Surrogate-model predictions for possibly hypothetical materials.

amorphous S40Te13Y47 was studied in ML-r2SCAN+rVV10 (remark: a learned potential made the glass), where its E_form equals -1.83 eV per atom. amorphous Ir43Mo57 was studied in ML-DFT (r2SCAN) (remark: a learned potential made the glass), where its E_form equals 0.04 eV per atom. amorphous Bi13Fe69Ta18 was studied in ML-DFT (r2SCAN) (remark: a learned potential made the glass), where its E_form equals 0.22 eV per atom. Within ML-r2SCAN+rVV10, amorphous Co50Ga26Nb24 oxide (remark: a learned potential made the glass) is found to have an E_form of -2.20 eV per atom.